K3Au2Al5 intermetallic in Ibam, no. 72; ML-DFT (r2SCAN); estimated energy gap: 0.0 eV
TaN(11-20) (P-6m2)/antifluorite K2Te(111) stack; ML-r2SCAN+rVV10 with HSE06 band edges (remark: this method failed a lab check); electron Schottky barrier: 0.2 eV
CaAg10Al2 intermetallic in Fmmm, no. 69; ML-DFT (r2SCAN); room-temperature resistivity: 11 μΩ·cm
hafnium dioxide in P4_2/nmc, no. 137, Sc on the Hf site (ScHf), defect formation energy minimized over growth conditions; ML-r2SCAN with HSE06 band edges (remark: further charges may be stable); midgap formation energy: -0.4 eV